Predictions of a model fitted to DFT for possibly hypothetical materials (not simulated directly)

a-Hf0.68Si0.14Zr0.12Al0.06O1.97 was studied in ML-r2SCAN with HSE06's shift (remark: a learned potential made the glass; this method failed a lab check), where its predicted E_g (Tauc) equals 5.5 eV.

SrAg2SiS4 (I222) was studied in ML-r2SCAN and r2SCAN+rVV10, where its clamped-ion dielectric permittivity ε(∞) equals 5.8.